ML-HSE06 + spin-orbit coupling predicts that the GaAs1−xSbx (x = 0.6875)/Al0.5Ga0.5As0.5625Sb0.4375 heterojunction (substrate: InP(001)) (remark: this method failed a lab check) has a ΔEc (Al0.5Ga0.5As0.5625Sb0.4375 relative to GaAs0.3125Sb0.6875) of 0.32 eV.

ML-r2SCANh predicts that In28Ga3BO48 (space group P-1, no. 2) has an optical dielectric constant of 4.07.

ML-r2SCAN gives LiTaZr2 (space group Cmme, no. 67) an E_form of 0.12 eV per atom.

ML-HSE06 gives Ca3WO6 (space group C2/m) an estimated VBM–CBM gap of 4.55 eV.

ML-r2SCAN predicts that Re9Ta8Ge10 (space group I4mm, no. 107) has a bulk modulus B0 of 242 GPa.

ML-r2SCAN gives TeSe3(001) surface (space group P21/c, no. 14) a VBM depth below vacuum of 5.36 eV.

ML-r2SCAN predicts that a crystalline TiWN2/HfO2 gate stack, interfacial oxygen 4.5 nm⁻² (remark: a learned potential made the glass; this method failed a lab check) has a WF_eff of 4.89 eV.

ML-r2SCAN gives Pd8Ga(100) surface (space group I4/mmm, no. 139) a surface energy γ of 1.67 J m⁻².

ML-r2SCAN with HSE06 band edges predicts that Nb on Ga's site in SrGaAlS4 (space group P4/nbm) (in the growth that favours it most) (remark: further charges may be stable) has a defect formation energy with EF halfway between the VBM and CBM of 1.39 eV.

ML-r2SCAN+rVV10 predicts that amorphous Ge6Te52Se42 (at.%) (remark: a learned potential made the glass) has a formation energy E_f of 0.06 eV per atom.

ML-r2SCAN+rVV10 with HSE06 band edges predicts that an interstitial Ag atom (Ag(i)) in HfS2 (space group P63/mmc, no. 194) (growth conditions giving the lowest defect formation energy) (remark: further charges may be stable) has a defect formation energy with EF halfway between the VBM and CBM of -0.11 eV.

ML-r2SCAN+rVV10 with HSE06 band edges gives CdF2(111) covered by CuAu(101) an electron barrier height of 0.71 eV.

ML-r2SCAN+rVV10 with HSE06 band edges gives C2/c CaAl4O7(11-1) on I41/amd NdVO4(100) (remark: 4f levels left out) a ΔEv (CaAl4O7 relative to NdVO4) of 0.70 eV.

ML-r2SCAN predicts that Ta2B on CdZnTe2(001) has an interface energy per unit area of 1.43 J m⁻².

ML-r2SCAN predicts that Sc12MgCu5 (space group Immm, no. 71) has a Drude plasma frequency of 1.49 eV.

ML-r2SCAN+rVV10 gives amorphous Hf80Ti13Zr7 oxide (remark: a learned potential made the glass) a density of 8.57 g/cm³.